Estimated by a model fitted to DFT

Compound & System & Theory & Remark & Result \\
\hline
monoclinic HfO2 & Mg_Hf-Be_i pair & ML-predicted HSE06 & - & energy gain upon Mg_Hf(0) + Be_i(+2) → Mg_Hf–Be_i(+2) 0.6 eV \\
3C-SiC & Be on the Si site beside Al in place of one Si atom & ML-estimated HSE06 & shallow levels aren't counted & CBM-referenced depth of ε(0/-1) 1.89 eV \\
alpha-Al$_2$O$_3$ & nitrogen on the oxygen site complexed with vanadium in an interstitial position & surrogate DFT-HSE06 & shallow levels aren't counted & transition level ε(1-/2-) measured from the VBM 7.81 eV \\
diamond & single Li interstitial adjacent to one Li atom in an interstitial position & ML-estimated HSE06 & - & binding energy for Li_i(0) + Li_i(+1) → Li_i–Li_i(+1) 1.36 eV \\